Estimates for ideal, clean interfaces

Pnma IrGe(001) on Ima2 Ca2Ga2O5(010) by ML-predicted r²SCAN+rVV10 (remark: this method failed a lab check: work of separation) → interfacial work of separation 1.58 J m-2